Neural-network predictions for known or invented materials

We ran ML-r2SCAN+rVV10 on EuKSiSe4 [#11] and found that its unscreened plasma frequency is 1.16 eV.
When Zr2V2O [Fd-3m] is calculated with ML-r2SCAN, the unscreened plasma frequency is 2.43 eV.
We ran ML-r2SCAN on Zn11ScGe [#12] and found that its unscreened plasma frequency is 5.32 eV.
We ran ML-r2SCAN on ZrNiAuAl [P63mc] and found that its unscreened plasma frequency is 3.13 eV.
We ran ML-r2SCAN on TaSc3C2NBr [#186] and found that its unscreened plasma frequency is 2.50 eV.
When Sn2IrSrSi [#107] is calculated with ML-r2SCAN, the unscreened plasma frequency is 4.07 eV.
We ran ML-r2SCAN on Pt2Cr2Th [#139] and found that its unscreened plasma frequency is 2.76 eV.
We ran ML-r2SCAN on La3Zr6Zn2Cu10 [P-62m] and found that its unscreened plasma frequency is 2.42 eV.
We ran ML-r2SCAN+rVV10 on AuVBa4 [#15] and found that its unscreened plasma frequency is 1.34 eV.
We ran ML-r2SCAN on PtRhCr2 [#25] and found that its unscreened plasma frequency is 3.73 eV.
When Nb4ZnS8 [#194] is calculated with ML-r2SCAN, the unscreened plasma frequency is 1.85 eV.
We ran ML-r2SCAN on MoPd2Ba3O9 [#166] and found that its unscreened plasma frequency is 1.34 eV.
We ran ML-r2SCAN on Ru10Ir17InZn5LaBa4 [#123] and found that its unscreened plasma frequency is 3.41 eV.
We ran ML-r2SCAN on Zr2Mn3Te5As2Se [Fmmm] and found that its unscreened plasma frequency is 2.49 eV.
We ran ML-r2SCAN on Hf9Cu4As6Au8 [P3m1] and found that its unscreened plasma frequency is 1.95 eV.
We ran ML-r2SCAN+rVV10 on Hf4CaSe8 [#166] and found that its unscreened plasma frequency is 3.16 eV.
We ran ML-r2SCAN on SnTi2 [#129] and found that its unscreened plasma frequency is 2.33 eV.
We ran ML-r2SCAN on Al4Lu2Ca15As10P5 [#71] and found that its unscreened plasma frequency is 1.59 eV.
When PtSiSb2 [#60] is calculated with ML-r2SCAN+rVV10, the unscreened plasma frequency is 2.32 eV.
We ran ML-r2SCAN on PdCuAu2 [Cmmm] and found that its unscreened plasma frequency is 6.92 eV.
When Re3TiAs4 [#221] is calculated with ML-r2SCAN, the unscreened plasma frequency is 5.09 eV.
We ran ML-r2SCAN, from the Fermi surface on PdIrCa [#74] and found that its average plasma frequency is 4.26 eV.
We ran ML-r2SCAN on NiGa4AlSr [#162] and found that its unscreened plasma frequency is 4.89 eV.
We ran ML-r2SCAN on Au3In2LaBa2 [#12] and found that its r2SCAN plasma frequency is 2.84 eV.